A fitted model's guesses:

Pd8TePt2 (51-1) in C2/m, No. 12 / an ML model of the study of adsorption in HSE06+D4 (starting from r²SCAN+rVV10's structures) / adsorption energy of O by HSE06+D4 1.30 eV